1. KTb2NiS4 (P21/c): ML-DFT-r2SCAN hole mass 4.3 m_e
2. RaCe2MnS5 (Pmm2): ML-DFT-r2SCAN hole mass 40 m_e
3. tetragonal Cs1 H1 I3 (I4/mmm, tetragonal): ML-r²SCAN+rVV10 hole mass 0.91 m_e
4. monoclinic Al2 As1 Ba3 In7 P10 (C2/c, monoclinic): ML-r²SCAN+rVV10 hole mass 0.75 m_e
5. CaMn2NiAg2F14 (P21): ML-r²SCAN+U hole mass 10.0 m_e
6. monoclinic O21 Pa3 Rb9 Sr7 Zr1 (Cm, monoclinic): ML-DFT-r2SCAN hole mass 4.9 m_e
7. orthorhombic Mo1 O8 P2 (Pnma, orthorhombic): ML-DFT-r2SCAN hole mass 6.0 m_e
8. triclinic H11 N2 O3 Re1 Si20 (P-1, triclinic): ML-r²SCAN+rVV10 hole mass 1.88 m_e
9. trigonal C₈H₁₇N₃O₅ (P3, trigonal): ML-r²SCAN+rVV10 hole mass 10.3 m_e
10. rhombohedral scandium bismuth oxide ScBi₃O₆ (R3, rhombohedral): ML-DFT-r2SCAN hole mass 2.15 m_e
11. orthorhombic strontium silver phosphide SrAgP (Pnma, orthorhombic): ML-DFT-r2SCAN hole mass 0.246 m_e
12. SrBi2S4 (Cc): ML-r²SCAN+rVV10 hole mass 1.17 m_e
13. trigonal radium cobalt scandium oxide RaCoScO₆ (P312, trigonal): ML-r²SCAN+U hole mass 3.5 m_e
14. triclinic Ge1 S6 Si1 Sn1 (P-1, triclinic): ML-r²SCAN+rVV10 hole mass 2.10 m_e
15. monoclinic C1 Fe2 O5 (C2/c, monoclinic): ML-r²SCAN+U hole mass 3.4 m_e
16. monoclinic Ir1 Na1 O8 Se2 (C2/m, monoclinic): ML-DFT-r2SCAN hole mass 3.03 m_e